Values estimated by a neural network for materials that may not exist (not simulated directly)

According to ML-r2SCAN, lanthanum gadolinium oxide in No. 62 has a C12 of 99 GPa. At the ML-r2SCAN level, Al2 Ir1 Pt1 Sr1 in No. 129 shows a C12 of 77 GPa. According to ML-r2SCAN, Ba2 Ga3 Mn4 Sn1 in No. 115 has a C12 of 17 GPa. At the ML-r2SCAN level, Ge1 Se3 Si1 in No. 12 shows a C12 of 15 GPa. According to ML-r2SCAN, SmNi4Sb2 in I4/mcm has a C12 of 97 GPa. At the ML-r2SCAN level, Al6 Ga3 Se4 Te8 in No. 227 shows a C12 of 38 GPa. At the ML-r2SCAN level, Cr5 Zn1 in No. 43 shows a C12 of 37 GPa. At the ML-r2SCAN+rVV10 level, P2 Te6 Zn2 in No. 2 shows a C12 of 13 GPa. At the ML-r2SCAN level, Hf1 O8 Sr6 in No. 225 shows a C12 of 53 GPa. According to ML-r2SCAN, Cu3 Ga1 Mg2 in No. 194 has a C12 of 59 GPa. At the ML-r2SCAN level, Pd1 Ru1 Zr6 in No. 139 shows a C12 of 92 GPa. At the ML-r2SCAN level, ordered Ca3Ti9MoAs1.5P0.5 in No. 1 shows a C12 of 52 GPa. According to ML-r2SCAN, Cr3 V2 Zn3 in No. 71 has a C12 of 71 GPa. According to ML-r2SCAN+U, CaCoSe2O8 in Cmmm has a C12 of 15 GPa. At the ML-r2SCAN+rVV10 level, Bi1 Sb1 Sr1 in No. 63 shows a C12 of 28 GPa. At the ML-r2SCAN level, Y2Mn17C3 in R-3m shows a C12 of 29 GPa. According to ML-r2SCAN, P1 Sn1 Y2 in No. 63 has a C12 of 34 GPa. At the ML-r2SCAN level, SiMn5 in Cmmm shows a C12 of 56 GPa. According to ML-r2SCAN+rVV10, Ba4 Mn1 Se5 in No. 8 has a C12 of 26 GPa. According to ML-r2SCAN, Mg2Ag5In in Pbam has a C12 of 66 GPa. According to ML-r2SCAN, Ag1 Hf1 O5 P1 in No. 15 has a C12 of 68 GPa. According to ML-r2SCAN+rVV10, Ag1 B10 Cl3 H8 O2 in No. 13 has a C12 of 10 GPa. At the ML-r2SCAN level, Nb1 Pt11 in No. 71 shows a C12 of 227 GPa. At the ML-r2SCAN level, Ni2 S4 Si1 Zn1 in No. 7 shows a C12 of 64 GPa.